Machine-learning estimates, not calculations

estimated r2SCAN+rVV10 gives a tetragonal TiH2(112)/tetragonal MgF2(100) stack (remark: this method failed a lab check: work of separation) an ideal work of separation of 0.99 J/m2. estimated r2SCAN+rVV10 gives a B2 VTc(110)/cubic C(111) stack (remark: this method failed a lab check: work of separation) an ideal work of separation of 5.7 J/m2. estimated r2SCAN+rVV10 gives R-3m Ba3Nb2O8(01-12) on Pnma SrCO3(001) an ideal work of separation of 0.88 J/m2. estimated r2SCAN+rVV10 predicts that a cubic HfB12(100)/cubic SrO(100) stack (remark: this method failed a lab check: work of separation) has an ideal work of separation of 2.2 J/m2. estimated r2SCAN+rVV10 gives I4/mmm Na2HgO2(110) on P-1 Te3SeO8(001) an ideal work of separation of 0.38 J/m2. estimated r2SCAN+rVV10 gives a cubic PbTe(100)/cubic Lu2O3(100) stack an ideal work of separation of 0.67 J/m2. estimated r2SCAN+rVV10 gives a hexagonal InGaO3(11-20)/monoclinic Ga4GeO8(001) stack an ideal work of separation of 1.43 J/m2. estimated r2SCAN+rVV10 gives a hexagonal Dy(10-10)/tetragonal Ir3Si(101) stack an ideal work of separation of 4.45 J/m2. estimated r2SCAN+rVV10 gives a hexagonal Ti2GaC(0001)/413 MAX phase AlTi4N3(0001) stack an ideal work of separation of 5.06 J/m2. estimated r2SCAN+rVV10 predicts that Al-terminated Nb2AlC(0001) with a Zn(0001) overlayer (remark: this method has passed no lab check, and failed one on pairs that react) has an ideal work of separation of 1.81 J/m2. estimated r2SCAN+rVV10 predicts that a cubic NdSe(100)/trigonal BaSb2O6(11-20) stack (remark: this method failed a lab check: work of separation) has an ideal work of separation of 2.48 J/m2. estimated r2SCAN+rVV10 predicts that a cubic CoSi2(111)/hexagonal BaAgP(0001) stack (remark: this method failed a lab check: work of separation) has an ideal work of separation of 0.96 J/m2. estimated r2SCAN+rVV10 predicts that P63/mmc Mg(10-11) on R-3m RbTmS2(10-14) (remark: this method failed a lab check: work of separation) has an ideal work of separation of 0.81 J/m2. estimated r2SCAN+rVV10 gives an oP10-CrB4(101)/rhombohedral SrCN2(01-12) stack (remark: this method failed a lab check: work of separation) an ideal work of separation of 1.13 J/m2. estimated r2SCAN+rVV10 gives a hexagonal Tc(0001)/monoclinic TaAs2(20-1) stack an ideal work of separation of 3.26 J/m2. estimated r2SCAN+rVV10 gives a NaCl-type ThGe(100)/cubic ZnSe2(110) stack (remark: this method failed a lab check: work of separation) an ideal work of separation of 1.8 J/m2. estimated r2SCAN+rVV10 gives V-terminated V3Si(001) with a CuAu(101) overlayer (remark: this method has passed no lab check, and failed one on pairs that react) an ideal work of separation of 3.15 J/m2. estimated r2SCAN+rVV10 predicts that Ccce AuSn4(001) on R-3m NaYS2(0001) (remark: this method failed a lab check: work of separation) has an ideal work of separation of 0.44 J/m2. estimated r2SCAN+rVV10 predicts that a tetragonal Mo3B2(100)/cubic V3Si(110) stack has an ideal work of separation of 5.51 J/m2. estimated r2SCAN+rVV10 predicts that P63/m Nb3Se4(10-10) on P4/nmm HfSiS(001) has an ideal work of separation of 1.04 J/m2. estimated r2SCAN+rVV10 predicts that a hexagonal Ru(0001)/trigonal AgScSe2(10-10) stack (remark: this method failed a lab check: work of separation) has an ideal work of separation of 2.07 J/m2. estimated r2SCAN+rVV10 gives a C15 YRh2(111)/monoclinic La2Si2O7(001) stack (remark: this method failed a lab check: work of separation) an ideal work of separation of 1.88 J/m2. estimated r2SCAN+rVV10 predicts that a tetragonal HfSiS(001)/fcc Au(100) stack has an ideal work of separation of 0.85 J/m2. estimated r2SCAN+rVV10 gives Pm-3m PrMg(100) on Fm-3m KF(100) (remark: this method failed a lab check: work of separation) an ideal work of separation of 0.7 J/m2. estimated r2SCAN+rVV10 predicts that Pm-3m PrCd(111) on R-3m NaTmS2(10-14) (remark: this method failed a lab check: work of separation) has an ideal work of separation of 1.12 J/m2. estimated r2SCAN+rVV10 gives a tetragonal Co2B(211)/cubic TaIr3(110) stack an ideal work of separation of 4.82 J/m2. estimated r2SCAN+rVV10 gives Im-3m Na(111) on Pm-3m TmTl(111) an ideal work of separation of 1.09 J/m2. estimated r2SCAN+rVV10 predicts that Fm-3m Al(111) on F-43m AlP(110) (remark: this method failed a lab check: work of separation) has an ideal work of separation of 0.96 J/m2. estimated r2SCAN+rVV10 predicts that a cubic V3Si(110)/hexagonal NbB2(10-11) stack has an ideal work of separation of 4.3 J/m2. estimated r2SCAN+rVV10 gives a rhombohedral Bi(01-15)/cubic LaH2(110) stack an ideal work of separation of 1.2 J/m2. estimated r2SCAN+rVV10 predicts that an AlB2-type YbSi2(11-20)/hexagonal Zr5Ge3(0001) stack has an ideal work of separation of 2.76 J/m2. estimated r2SCAN+rVV10 gives a cubic CsPbF3(100)/tetragonal Ba4Sb2O(001) stack an ideal work of separation of 0.61 J/m2.